Surrogate-model predictions (not calculations)

When a Br atom occupying an O lattice site in yttrium tungstate (Y2W3O12) [Pbcn, #60] (Δμ at the growth limit of lowest defect ΔH_f) is calculated with ML-r2SCAN with HSE06 band edges (remark: further charges may be stable), the formation energy with the Fermi level at midgap is 1.11 eV.
We ran ML-r2SCAN with HSE06 band edges on an Ag atom occupying an O lattice site in tritin tetroxide (Sn3O4) [P42/mbc, #135] (Δμ at the growth limit of lowest defect ΔH_f) (remark: further charges may be stable) and found that its formation energy with the Fermi level at midgap is 2.00 eV.
When an Ag monovacancy in AuAgS2 [Pna21, #33] (Δμ at the growth limit of lowest defect ΔH_f) is calculated with ML-r2SCAN with HSE06 band edges (remark: further charges may be stable), the formation energy with the Fermi level at midgap is 0.43 eV.
When interstitial H in Ge4Se3S [P-1] (in the growth that favours it most) is calculated with ML-r2SCAN+rVV10 with HSE06 band edges (remark: further charges may be stable), the formation energy with the Fermi level at midgap is 1.57 eV.
When interstitial H in ZnIn2Se2S2 [P1] (in the growth that favours it most) is calculated with ML-r2SCAN+rVV10 with HSE06 band edges (remark: further charges may be stable), the formation energy with the Fermi level at midgap is 1.01 eV.
We ran ML-r2SCAN+rVV10 with HSE06 band edges on Zn on Cd's site in CdZnTe2 [I-42d] (in the growth that favours it most) (remark: further charges may be stable) and found that its formation energy with the Fermi level at midgap is 0.03 eV.
We ran ML-r2SCAN with HSE06 band edges on an In monovacancy in Ga3In2Hg4RbSe6S6 [P1, #1] (Δμ at the growth limit of lowest defect ΔH_f) (remark: further charges may be stable) and found that its formation energy with the Fermi level at midgap is 1.85 eV.
When an O monovacancy in zircon-type yttrium orthovanadate (Δμ at the growth limit of lowest defect ΔH_f) is calculated with ML-r2SCAN with HSE06 band edges (remark: further charges may be stable), the formation energy with the Fermi level at midgap is 0.63 eV.
When interstitial Cu in SiO2 [C2/c] is calculated with an ML model of the study of a defect (r2SCAN, against HSE06's band edges) (remark: further charges may be stable), the defect formation energy for a midgap Fermi level, minimized over the allowed atomic chemical potentials is 2.52 eV.
We ran an ML model of the study of a defect (r2SCAN, against HSE06's band edges) on a Cu interstitial in OsCa16Si7O32 [Cm, #8] (remark: further charges may be stable) and found that its defect formation energy for a midgap Fermi level, minimized over the allowed atomic chemical potentials is 2.16 eV.
We ran an ML model of the study of a defect (r2SCAN, against HSE06's band edges) on a Ni atom occupying an Al lattice site in ordered Ga0.875Al0.125P [F-43m, #216] (remark: further charges may be stable) and found that its defect formation energy for a midgap Fermi level, minimized over the allowed atomic chemical potentials is 1.27 eV.
When a Cl atom occupying an O lattice site in Co4SiO8 [C2/m, #12] (Δμ at the growth limit of lowest defect ΔH_f) is calculated with ML-r2SCAN with HSE06 band edges (remark: further charges may be stable), the formation energy with the Fermi level at midgap is 2.33 eV.
When a C atom occupying a S lattice site in ZnP2S6 [C2/c, #15] (Δμ at the growth limit of lowest defect ΔH_f) is calculated with ML-r2SCAN with HSE06 band edges (remark: further charges may be stable), the formation energy with the Fermi level at midgap is 3.20 eV.
We ran an ML model of the study of a defect (r2SCAN, against HSE06's band edges) on Zr on Tm's site in Cs3Tm3GeSe3S6 [Cmm2] (remark: further charges may be stable) and found that its defect formation energy for a midgap Fermi level, minimized over the allowed atomic chemical potentials is 0.53 eV.
When a Se monovacancy in ZnNa4Ge2Se7 [Cc, #9] (Δμ at the growth limit of lowest defect ΔH_f) is calculated with ML-r2SCAN with HSE06 band edges (remark: further charges may be stable), the formation energy with the Fermi level at midgap is 1.12 eV.
We ran ML-r2SCAN with HSE06 band edges on interstitial Ge in MgGe2Se5 [Cmcm] (in the growth that favours it most) (remark: further charges may be stable) and found that its formation energy with the Fermi level at midgap is 0.64 eV.